ML estimates for materials that may not exist (not simulated directly)

When the (110) surface of YTaC2 in P2/m is calculated with an ML model of the study of adsorption in HSE06+D4 (starting from r2SCAN's structures), the HSE06-D4 adsorption energy of CO is -2.14 eV.

We ran ML-RPBE on the (110) surface of CaIrGe2 in Cmcm and found that its RPBE adsorption energy of CH3 is 0.73 eV.